A fitted model's guesses for known or invented materials

ML-r2SCAN meta-GGA gives PtSi on InAlP2(001) an interfacial energy of 0.70 J m-2. ML-r2SCAN meta-GGA gives a ScSi/AlSb(001) stack an interfacial energy of 0.51 J m-2. ML-r2SCAN meta-GGA predicts that a ZrCr2/CdSe(10-10) stack has an interfacial energy of -0.01 J m-2. ML-r2SCAN meta-GGA predicts that a Na/CdTe(001) stack has an interfacial energy of -2.57 J m-2. ML-r2SCAN meta-GGA predicts that LaPt5 on InAs(110) has an interfacial energy of 0.38 J m-2. ML-r2SCAN meta-GGA gives a V2Ga5/O-terminated diamond(111) stack an interfacial energy of -4.16 J m-2. ML-r2SCAN meta-GGA predicts that a LaRh2/AlAs(001) stack has an interfacial energy of 0.01 J m-2. ML-r2SCAN meta-GGA gives a Pd3Sn/AlSb(001) stack an interfacial energy of 0.01 J m-2. ML-r2SCAN meta-GGA predicts that Zr2Si on AlN(0001) has an interfacial energy of 1.99 J m-2. ML-r2SCAN meta-GGA predicts that a ZrNi2Si2/GaSb(110) stack has an interfacial energy of 1.12 J m-2. ML-r2SCAN meta-GGA gives NiB on InAlP2(001) an interfacial energy of 0.87 J m-2. ML-r2SCAN meta-GGA gives a Nb3Rh/Cd2SeTe(001) stack an interfacial energy of 0.65 J m-2. ML-r2SCAN meta-GGA predicts that a VIr/GaN(000-1) stack has an interfacial energy of 1.06 J m-2. ML-r2SCAN meta-GGA predicts that VPd2 on CdTe(110) has an interfacial energy of 0.62 J m-2. ML-r2SCAN meta-GGA gives a ScPt3/AlN(0001) stack an interfacial energy of 1.82 J m-2. ML-r2SCAN meta-GGA predicts that YIn3 on β-Ga2O3(010) has an interfacial energy of -0.72 J m-2. ML-r2SCAN meta-GGA gives a WIr/CdZnTe2(001) stack an interfacial energy of 1.53 J m-2. ML-r2SCAN meta-GGA predicts that Ca5Au3 on 4H-SiC(000-1) has an interfacial energy of 1.53 J m-2. ML-r2SCAN meta-GGA predicts that an YH2/GaSb(110) stack has an interfacial energy of 0.16 J m-2. ML-r2SCAN meta-GGA gives a HfNi2Ga/InAs(100) stack an interfacial energy of 0.48 J m-2. ML-r2SCAN meta-GGA predicts that a TiZn3/β-Ga2O3(001) stack has an interfacial energy of -0.86 J m-2. ML-r2SCAN meta-GGA predicts that IrSn2 on 3C-SiC(001) has an interfacial energy of 1.51 J m-2. ML-r2SCAN meta-GGA predicts that RuZn3 on GaP(001) has an interfacial energy of 0.91 J m-2. ML-r2SCAN meta-GGA gives a PdGa5/InGaAs2(001) stack an interfacial energy of 0.47 J m-2.